Neural-network predictions for materials that may not exist:

Task: estimate the ML-DFT (r2SCAN) result for CaLaTlF$_8$ (space group P2$_1$, #4) (remark: without LO-TO splitting).
Answer: highest phonon wavenumber at q = 0 (without LO–TO splitting) 491 cm⁻¹

Q: What does ML-r2SCAN+U give for Ca3CoTeO6 (space group C2/c) (remark: without LO-TO splitting)?
A: The highest phonon wavenumber at q = 0 (without LO–TO splitting) is 683 cm⁻¹.

Task: estimate the ML-r2SCANh result for Zn2SiS4 (space group I-42m) (remark: without LO-TO splitting).
Answer: highest phonon wavenumber at q = 0 (without LO–TO splitting) 527 cm⁻¹

Q: What does ML-DFT (r2SCAN) give for HAlO$_2$ (space group P2$_1$, #4) (remark: without LO-TO splitting)?
A: The highest phonon wavenumber at q = 0 (without LO–TO splitting) is 2631 cm⁻¹.

Q: What does ML-DFT (r2SCAN) give for Na$_3$PO$_2$S$_2$ (space group Pbca, #61) (remark: without LO-TO splitting)?
A: The highest phonon wavenumber at q = 0 (without LO–TO splitting) is 1095 cm⁻¹.

Task: estimate the ML-DFT (r2SCAN) result for Co6Ge2Si (space group P-62m) (remark: without LO-TO splitting).
Answer: highest phonon wavenumber at q = 0 (without LO–TO splitting) 419 cm⁻¹

Task: estimate the ML-r2SCANh result for SrCa$_2$Lu$_6$O$_{12}$ (space group Pmn2$_1$, #31) (remark: without LO-TO splitting).
Answer: highest phonon wavenumber at q = 0 (without LO–TO splitting) 681 cm⁻¹

Q: What does ML-r2SCAN+rVV10 give for Ac$_3$HfSe$_4$ (space group P-3m1, #164) (remark: without LO-TO splitting)?
A: The highest phonon wavenumber at q = 0 (without LO–TO splitting) is 191 cm⁻¹.